K3GeS3NH2 [P-1] by ML-HSE → electronic permittivity 3.2
RhCsGeSeS3 [R-3] by ML-HSE → electronic permittivity 5.8
CuCa2(PO4)2 [P-1] by ML-r²SCAN and HSE06 → electronic permittivity 2.7
CdMo3Se4 [P-1] by ML-HSE → electronic permittivity 13
SnCo3Zn3O8 [Fm-3m] by ML-HSE → electronic permittivity 4.2
WSc2O6 [P321] by ML-r²SCAN → electronic permittivity by r2SCAN 4.9
WCaZn2O6 [C2/m] by ML-HSE → electronic permittivity 4.0
GaOs2Sb3 [C2] by ML-r²SCAN → electronic permittivity by r2SCAN 24
GaAc3O6 [Cmc2_1] by ML-r²SCAN → electronic permittivity by r2SCAN 3.9
Nb2Ca2O7 [C2/m] by ML-HSE → electronic permittivity 3.2
Ba2HoB2O6Cl [P2_1/m] by ML-r²SCAN → electronic permittivity 3.1
YF3 [P63/mmc] by ML-r²SCAN → electronic permittivity by r2SCAN 2.5